Surrogate-model predictions

formula; method; remark; result
TaS3 (10-1) (P2_1/m)/Pb (100) (Fm-3m) stack; ML-predicted r²SCAN+rVV10; -; work of interfacial separation 0.42 J/m2
Hf3Te2 (001) (I4/mmm)/BaO2 (110) (I4/mmm) stack; ML-predicted r²SCAN+rVV10; this method failed a lab check: work of separation; work of interfacial separation 0.33 J/m2
P-3m1 HfTe2(0001) on Pm-3n Mo3Ge(111); ML-predicted r²SCAN+rVV10; -; work of interfacial separation 1.64 J/m2
Hf5Si3 (0001) (P6_3/mcm)/PtIn2 (111) (Fm-3m) stack; ML-predicted r²SCAN+rVV10; -; work of interfacial separation 3.45 J/m2
Im-3m K(100) on P63/mmc Pt2Si3(10-10); ML-predicted r²SCAN+rVV10; -; work of interfacial separation 1.24 J/m2
YSe (100) (Fm-3m)/MnAs (10-10) (P6_3/mmc) stack; ML-predicted r²SCAN+rVV10; -; work of interfacial separation 1.2 J/m2
SrRuO3 (010) (Pnma)/TlCl (110) (Pm-3m) stack; ML-predicted r²SCAN+rVV10; this method failed a lab check: work of separation; work of interfacial separation 0.72 J/m2
interface between Nb (110) and Ga2O3 (11−20) (corundum structure); ML-predicted r²SCAN+rVV10; this method failed a lab check: a work of adhesion's change between two substrates; work of separation (WoS) 3.35 J/m2
C2/m Ga2O3(100) on Pmmm KAuO2(010); ML-predicted r²SCAN+rVV10; -; work of interfacial separation 0.37 J/m2
NbSb2 (20-1) (C2/m)/RuO2 (100) (P4_2/mnm) stack; ML-predicted r²SCAN+rVV10; -; work of interfacial separation 1.57 J/m2
Fe2B (101) (I4/mcm)/LaBi (100) (Fm-3m) stack; ML-predicted r²SCAN+rVV10; -; work of interfacial separation 1.69 J/m2
P4/mcc TaTe4(100) on I-42d CuGaSe2(110); ML-predicted r²SCAN+rVV10; this method failed a lab check: work of separation; work of interfacial separation 0.27 J/m2
LuS (100) (Fm-3m)/Ir (111) (Fm-3m) stack; ML-predicted r²SCAN+rVV10; -; work of interfacial separation 3.33 J/m2
Ag (110) (Fm-3m)/Ca2Al2O5 (010) (Ima2) stack; ML-predicted r²SCAN+rVV10; this method failed a lab check: work of separation; work of interfacial separation 1.02 J/m2
HfTe5 (021) (Cmcm)/TiB2 (0001) (P6/mmm) stack; ML-predicted r²SCAN+rVV10; -; work of interfacial separation 3.25 J/m2
P21/m TaSe3(001) on I4/mcm Nb5Si3(100); ML-predicted r²SCAN+rVV10; -; work of interfacial separation 2.37 J/m2
LaNi2 (110) (Fd-3m)/K3OI (110) (Pm-3m) stack; ML-predicted r²SCAN+rVV10; this method failed a lab check: work of separation; work of interfacial separation 1.06 J/m2
MgMoN2 (0001) (P6_3/mmc)/NaNO3 (0001) (R-3c) stack; ML-predicted r²SCAN+rVV10; -; work of interfacial separation 1.85 J/m2
Ta2C (0001) (P-3m1)/GeTe (111) (Fm-3m) stack; ML-predicted r²SCAN+rVV10; this method failed a lab check: work of separation; work of interfacial separation 2.88 J/m2
GaSb (111)A (F-43m)/SnSb2Te4 (0001) (R-3m) stack; ML-predicted r²SCAN+rVV10; -; work of interfacial separation 0.37 J/m2
TiSe2 (0001) (P-3m1)/PtO2 (010) (Pnnm) stack; ML-predicted r²SCAN+rVV10; this method failed a lab check: work of separation; work of interfacial separation 0.36 J/m2
LaH2 (111) (Fm-3m)/KCuO2 (010) (Cmcm) stack; ML-predicted r²SCAN+rVV10; this method failed a lab check: work of separation; work of interfacial separation 2.11 J/m2
WB (112) (I4_1/amd)/ScSe (100) (Fm-3m) stack; ML-predicted r²SCAN+rVV10; -; work of interfacial separation 2.13 J/m2
Mo5Ge3 (100) (I4/mcm)/WSi2 (001) (I4/mmm) stack; ML-predicted r²SCAN+rVV10; -; work of interfacial separation 2.71 J/m2